Approximate values from a learned model for real and hypothetical materials (not first-principles results):

InAs(110)/ZnAl2Te4(100) interface; ML-r2SCAN+rVV10 (remark: this method failed a lab check); work of separation: 0.37 J/m²
RuAl(110)/Ni2Si(101); ML-r2SCAN+rVV10 (remark: this method failed a lab check); work of separation: 4.14 J/m²